1. cadmium fluoride in Fm-3m, vacant F site: ML-DFT-r2SCAN (remark: further charges may be stable) acceptor level (−/0) above Ev 5.0 eV
2. N2H9SbO4 in P21/c: ML-DFT-HSE06 estimated Eg 5.2 eV
3. SrCeP2O8 in C2/m: ML-DFT-r2SCAN estimated Eg 1.6 eV
4. ordered RbTe0.5Se1.5 in P21/c: ML-r2SCAN+rVV10 mean κ_lat at 300 K with no phonon–isotope scattering (r2SCAN phonon BTE) 0.4 W/m-K
5. GaBe9Ac2N9 in P4mm: ML-r2SCAN+rVV10 modulus of rigidity 117 GPa
6. SrRuPdGa2 in I-4: ML-DFT-r2SCAN plasma frequency 1.9 eV
7. rhombohedral GeSb2Te4(0001)/tetragonal AgLaOS(001) heterojunction: ML-r2SCAN+rVV10 with HSE06 band edges Ev(film) - Ev(substrate) 0.1 eV
8. Mg-terminated KMgF3(001)–Y(0001) interface: ML-r2SCAN+rVV10 with HSE06 band edges electron injection barrier 2.5 eV
9. Dy2MgS2O14Te2 in P-1: ML-DFT-r2SCAN (remark: without LO-TO splitting) maximum zone-center phonon frequency (no LO-TO splitting) 1182 cm^-1
10. Sc2TeO5 in P63/mmc: ML-DFT-r2SCAN formation energy per atom -2.6 eV per atom
11. InCaAs in Pnma: ML-DFT-r2SCAN plasma frequency 1.2 eV
12. glassy zirconium hafnium aluminum yttrium oxynitride (Zr0.55Hf0.23Al0.12Y0.1O0.756N0.756): ML-r2SCAN+rVV10 (remark: a learned potential made the glass) ΔEf -2.6 eV per atom
13. glassy Si0.53Sc0.37Y0.1O1.77: ML-DFT-r2SCAN (remark: a learned potential made the glass) formation energy E_f -3.3 eV per atom
14. Si0.65625Ge0.34375/Ge on Si0.375Ge0.625(110): ML-HSE06 + SOC (remark: this method failed a lab check) Ev(first layer) - Ev(second layer) -0.6 eV
15. Rh(100)/ZrNCl monolayer junction: ML-r2SCAN+rVV10 unrelaxed interfacial cleavage energy 0.5 J/m2
16. glassy Ba0.72Zn0.13Al0.11Ga0.04O1.07: ML-r2SCAN+rVV10 (remark: a learned potential made the glass) ΔEf -2.8 eV per atom